Machine-learning estimates:

* HgBeSe2 (Pmn21): ML-r2SCAN+rVV10 and r2SCAN largest shear piezoelectric strain coefficient 8.8 pC/N